The reference value for the ML-estimated transverse acoustic velocity of Hg0.5P0.5 is 2.06 km/sec. In addition, the ML-estimated transverse velocity of Pt0.03Cu0.97 is 2.39 km/s.